Estimates, from a fitted model

Columns: ML-estimated elastic modulus [GPa]; ML-estimated volume per atom [Å³]; ML-estimated bulk modulus [GPa]; ML-estimated thermal conductivity [W/(cm K)]
Sm2Hf2O7, 240 13.51 180 0.0196
NaPS₂ (C2/c, monoclinic), 28 22.4 21 0.0200
La₀.₁₄Ho₂.₈₆NbO₇, 200 13.23 140 0.0093
Ti₀.₀₉W₀.₉₁C, 590 10.51 380 0.394
Zr₄Al₇Co₂C₉, 300 11.81 170 0.167
Mg₀.₂Ti₀.₈, 110 18.36 90 0.134
SrCuGe, 75 23.5 57 0.205
NbSbRh₂O₈, 230 11.12 220 0.075
MnCo₁.₀₈Fe₀.₉₂Ge (Fm3̄m, cubic), 230 11.80 190 0.061
K3WN3 (Cc), 42 20.2 37 0.0215
GeB₆, 150 9.99 130 0.369
Ti₂FeS₅, 90 17.62 65 0.0189
Se₀.₉In₀.₁, 28 27.2 19 0.0070
Fe₂CaAl₂O₇, 130 12.42 120 0.0469
Ba₀.₄₂Ni₄Sb₁.₃Sn₁₀.₇, 100 21.8 80 0.223
NbSi, 300 15.33 200 0.288
CaFe₂As₁.₆₇P₀.₃₃, 80 16.61 67 0.0298
P₀.₉₈B₀.₀₂Pd, 120 15.39 140 0.139
NiB₂, 290 7.75 240 0.496
V₄Mo₅, 220 14.67 220 0.89
La(FeGa)2, 100 18.14 80 0.087
Dy₃BiO₆, 150 14.99 120 0.0161
Sc₄Si₃, 150 19.06 100 0.0355
EuTmO3, 190 13.99 150 0.0406